Estimated by a model fitted to DFT

1. Al2O3 (01−12) (corundum type) with a Cu (001) overlayer: ML-r²SCAN+rVV10 (remark: this method failed a lab check: a work of adhesion's change between two substrates) ideal work of separation (W_sep) 1.14 J/m^2
2. tetragonal BaZrN2 (001) on top of cubic PbSe (110): ML-r²SCAN+rVV10 separation work 0.69 J/m^2